| formula | symmetry | case | theory | remark | result |
|---|---|---|---|---|---|
| Sc-Al compound ScAl3 | C2/m, monoclinic | - | ML-r²SCAN | - | widest phonon gap 0 cm-1 |
| titanium molybdenum boride Ti2MoB6 | P6/mmm, hexagonal | - | ML-r²SCAN | - | size of the spin polarisation at Fermi level 3.4 % |
| Zr-Pd-Au compound Zr4PdAu | C2/m, monoclinic | - | ML-r²SCAN | - | mean sound speed 2.59 km/s |
| Sr3SnSe2S2 | C2, monoclinic | - | ML-r²SCAN with spin–orbit coupling | - | valence spin splitting 6.84 meV |
| K6BaSr3Pa2Te12 | C2/m | - | ML-r²SCAN+rVV10 and r²SCAN | - | hole polaron mass 2.75 m_e |
| spodiosite-type Ca2PO4Cl | - | point defect V_O⁰ | ML-r²SCAN | - | change of the net moment by a vacancy 0.001 μB |
| Sc-Hf-Ru-Ir compound ScHfRuIr | F-43m, cubic | - | ML-r²SCAN | - | reflectance (633 nm) 53.8 % |
| Y3Cu4Ge4 | Cmmm | - | ML-r²SCAN | - | states at Fermi level 0.196 per eV per atom |
| barium cadmium oxide BaCd2O3 | Imm2, orthorhombic | - | ML-r²SCAN | - | volume 17.3 Å³ per atom |
| Nd3Zn6In2Ag4Pt3 | I-4, tetragonal | - | ML-r²SCAN | - | reflectance (633 nm) 62.6 % |
| BaAu2AsTe4 | Amm2 | - | ML-r²SCAN+rVV10 | - | permittivity at 633 nm (ε2) 11.9 |
| yttrium tin sulfide Y2SnS4 | Fddd, orthorhombic | - | ML-r²SCAN+rVV10 | - | electron density of states mass 0.94 m_e |
| Sb7Al3 | C2/m, monoclinic | - | ML-r²SCAN | - | resistivity times mean free path along worst axis 155 ×10⁻¹⁶ Ω m² |
| lutetium silicide Lu5Si3 | P6_3/mcm, hexagonal | - | ML-r²SCAN | - | interband ε2 (1.5 eV) 18.9 |
| Cu2ZnSiTe3S | Cm, monoclinic | point defect B_Si, in the growth environment that most promotes this defect | ML-r²SCAN with HSE06 band edges | further charges may be stable | formation energy with Fermi level at valence band top (charge -1) 1.54 eV |
| calcium titanium lead oxide CaTiPbO5 | C2/c, monoclinic | - | ML-r²SCAN shifted to the HSE06 gap | - | efficiency of an ideal solar cell 0.5 μm thick by direct absorption 1.0 % |